Output of a DFT surrogate for possibly hypothetical materials (not simulated directly):

Compound & Symmetry & Case & Method & Result \\
\hline
CuHoNi(20-1) surface & C2/m & - & ML-RPBE & adsorption energy of O by RPBE -1.73 eV \\
YZrGe2 & Pbcm & (010) surface & ML-RPBE & adsorption energy of H by RPBE -0.22 eV \\
GeRh2Zr(110) surface & Fm-3m & - & ML-DFT (r2SCAN) & adsorption energy of S by r2SCAN -2.55 eV \\
CuFe6Ni5(0001) surface & P-31c & - & ML-RPBE & adsorption energy of H by RPBE -0.37 eV \\